Crystal; Symmetry; Method; Unscreened intraband plasma energy [eV]
La2Cu3MgAs4; P-4m2, no. 115; ML-r²SCAN; 3.82
AgAuAl; P-62m; ML-r²SCAN; 6.18
Ga2TaO3; Ia-3d, no. 230; ML-r²SCAN; 4.75
YTa2B6; P6/mmm, no. 191; ML-r²SCAN; 6.39
Ca3Rh7Mg2; R-3m, no. 166; ML-r²SCAN; 3.21
YAu11Ge; C2/m, no. 12; ML-r²SCAN; 4.73
KPdIn; Pnma, no. 62; ML-r²SCAN; 3.86
HfAu4Cd5; P4/mmm, no. 123; ML-r²SCAN; 6.12
PGa2; P4/mmm, no. 123; ML-r²SCAN; 5.90
SrCaSiGe2; I-4m2, no. 119; ML-r²SCAN; 2.75
Ra6W16N; Im-3m; ML-r²SCAN; 2.62
Ag2AlGeTe4; I-42m, no. 121; ML-r2SCAN+rVV10; 2.08
HfNiSi4; Cmcm, no. 63; ML-r²SCAN; 3.54
Ir2ZnIn2; Immm, no. 71; ML-r²SCAN; 5.54
Mg5ScIn3Ga3; P2/m, no. 10; ML-r²SCAN; 5.88
Ca5MgAl4; P4/mmm; ML-r²SCAN; 5.05
Zn16Ga3SiAu4; P4/mcc; ML-r²SCAN; 6.38
Ta9TiBe6Fe3; Cm, no. 8; ML-r²SCAN; 2.26
V7Y2SbO2; I4/mmm, no. 139; ML-r2SCAN+rVV10; 2.35
Y9AlIn2Cu2Pt2; I4/m, no. 87; ML-r²SCAN; 2.15
LaPtRhAl2; P4/nmm, no. 129; ML-r²SCAN; 3.81
TaNb3Ga2Mo6; Immm, no. 71; ML-r²SCAN; 4.25
Ca2Zn; P-62m, no. 189; ML-r²SCAN; 3.44
V8Ge4Sb3C6S3; R-3m, no. 166; ML-r²SCAN; 2.88